These calculated values have been blurred a little, so none is exact.

In this work, the minimum segregation energy for Cu in Co at 650 K at the approximate DFT (r2SCAN) level is -0.31 eV.
As for Ti-doped Ag at 450 K, the minimum segregation energy with approximate DFT (r2SCAN) comes out at about -0.38 eV.
Our approximate DFT (r2SCAN) estimate of the minimum segregation energy for Te-doped W at 650 K is -3.0 eV.
With approximate DFT (r2SCAN), the minimum segregation energy for Si-doped Ag at 550 K is about -0.7 eV.
Modelling O in Ti at 700 K with approximate DFT (r2SCAN), one finds that the minimum segregation energy is -0.02 eV.
Modelling Cd in Au at 850 K with approximate DFT (r2SCAN), one finds that the minimum segregation energy is about -0.51 eV.
Approximate DFT (r2SCAN) puts the minimum segregation energy for Rh in hcp Co at 600 K at -0.13 eV.
[approximate DFT (r2SCAN)] The minimum segregation energy for vanadium-doped Ni at 850 K is -0.1 eV.
Evaluating the minimum segregation energy for Te-doped Co at 800 K with approximate DFT (r2SCAN) gives about -1.37 eV.
